Q: What does ML-r2SCAN+U give for cobalt dioxide (CoO2) (No. 63)?
A: The B_0 is 90 GPa.

Q: What does ML-r2SCAN meta-GGA give for SiN2O7 (10-10) (No. 176)?
A: The IP is 8.61 eV.

Q: What does ML-vdW-DF3-opt2 give for TaZr2Te6 (No. 12)?
A: The estimated bandgap is 0.00 eV.

Q: What does ML-r2SCAN meta-GGA give for YMgScCuO5 (P21212)?
A: The static relative permittivity is 17.6.

Q: What does ML-r2SCAN meta-GGA give for ReLaNa2N4 (No. 31)?
A: The ΔE_f is -0.81 eV/atom.

Task: estimate the ML-r2SCAN+rVV10 result for amorphous P6S94 (remark: a learned potential made the glass).
Answer: gravimetric density 2.05 g/cm^3

Task: estimate the ML-r2SCAN meta-GGA result for CdHCl (P4/nmm).
Answer: high-frequency relative permittivity 3.99

Q: What does ML-r2SCAN meta-GGA give for V2MgCN2 (No. 194)?
A: The estimated bandgap is 0.00 eV.

Q: What does ML-RPBE give for the (011) face of nickel gallium sulfide (NiGa2S4) (No. 5)?
A: The RPBE-calculated adsorption energy E_ads for OOH is 3.90 eV.

Q: What does ML-r2SCAN+rVV10 give for the YSb(100)/Ga2Te5(100) interface (remark: this method failed a lab check)?
A: The separation work is 0.41 J/m2.

Task: estimate the ML-HSE06 hybrid DFT result for ScFe2MnSm2Ba2O11 (No. 4) (remark: 4f levels left out).
Answer: estimated bandgap 2.65 eV

Task: estimate the ML-HSE06 hybrid DFT result for Pd substituting for Ga in GaCdCuS3 (No. 8) (remark: further charges may be stable).
Answer: transition level ε(0/−1) measured from the VBM 0.50 eV

Q: What does ML-r2SCAN meta-GGA give for PdCaSe2 (104) (No. 131)?
A: The surface formation energy is 0.55 J/m2.

Task: estimate the ML-r2SCAN+rVV10 with HSE06 band edges result for monolayer HfS2 on Cu(111) (remark: this method failed a lab check).
Answer: n-type barrier height 0.25 eV

Task: estimate the ML-DD-RSH-CAM result for a S vacancy defect in AlLi3S3 (No. 62) (remark: further charges may be stable).
Answer: transition level ε(+1/0) measured from the VBM 2.92 eV

Q: What does ML-HSE06+SOC give for Cd0.1875Mg0.8125S0.5Te0.5/AlSb on In0.125Al0.875Sb(001) (remark: this method failed a lab check)?
A: The band offset VBM(Cd0.1875Mg0.8125S0.5Te0.5) − VBM(AlSb) is -1.30 eV.